Machine-learning estimates, not calculations

Q: What does ML-HSE06 give for C replacing an O atom paired with Ca replacing a Cu atom in Cu2O (Pn-3m)?
A: The binding energy, neutral complex from neutral partners is 1.99 eV.

Q: What does surrogate HSE06 give for Hf_i, q = +2 in InGaAs2 (ordered zinc-blende)?
A: The rate-limiting migration barrier is 1.23 eV.

Q: What does ML-estimated HSE06 give for substitutional As on the Ga site directly beside the Mn_Ga substitutional defect in β-Ga2O3?
A: The binding energy of the pair in charge state -1 is 0.07 eV.

Task: estimate the surrogate HSE06 result for the Sn_Zn-Zn_i complex in B4 ZnO.
Answer: binding energy (positive if they attract) (between neutral defects) 0.05 eV

Q: What does ML-predicted HSE06 give for a complex of Sb substituting for Sn and interstitial H in litharge-type SnO?
A: The neutral binding energy is -0.15 eV.

Q: What does ML-HSE06 give for Ba in place of one Si atom paired with a Ti atom occupying a Si site in beta-Si3N4?
A: The binding energy associated with Ba_Si(0) + Ti_Si(0) → Ba_Si–Ti_Si(0) is 0.78 eV.

Q: What does ML-estimated HSE06 give for Se at a site normally held by O adjacent to the W_Hf substitutional defect in monoclinic HfO2?
A: The binding energy (positive if they attract) (Se_O(0) + W_Hf(-1) → Se_O–W_Hf(-1)) is 1.03 eV.

Q: What does estimated HSE06 give for the La-on-Sn substitution paired with the Ga-on-Sn substitution at nearest-neighbour distance in rutile SnO2?
A: The binding energy in the neutral charge state is 1.12 eV.

Q: What does ML-estimated HSE06 give for Cd on the Ga site next to Zr on the Ga site in zinc-blende GaSb?
A: The binding energy, neutral complex from neutral partners is 1 eV.

Q: What does ML-HSE06 give for Zn in place of one Al atom paired with interstitial C in wurtzite AlN (remark: shallow levels aren't counted)?
A: The ε(-2/-3) − E_V is 4.5 eV.

Q: What does ML-HSE06 give for Ta on interstitial sites, q = +1 in 4H-SiC?
A: The migration barrier is 2.43 eV.

Task: estimate the estimated HSE06 result for an O interstitial beside Si at a W site in 2H-WS2 (remark: shallow levels aren't counted).
Answer: transition level for -1/-2 relative to the VBM 0.83 eV

Q: What does ML-estimated HSE06 give for F on O's site next to Ta on Be's site in wurtzite BeO (remark: shallow levels aren't counted)?
A: The transition level below conduction band (+4/+3) is 7.08 eV.

Task: estimate the ML-HSE06 result for Re on Ti's site next to W on Ti's site in rutile TiO2.
Answer: binding energy of the pair in charge state 0 0.25 eV

Task: estimate the ML-HSE06 result for the first-neighbour pair formed by a single Si interstitial and substitutional Ti on the Si site in Si-I.
Answer: E_B (neutral) 0.81 eV

Task: estimate the estimated hybrid DFT (HSE06) result for a pair made of Sn replacing Ge and vanadium replacing Si in zinc blende SiGe (F4̄3m, no. 216) (chemically ordered alloy).
Answer: pair binding energy for Sn_Ge× + vanadium_Si• ⇌ (Sn_Ge-vanadium_Si)• (positive = bound) 0.25 eV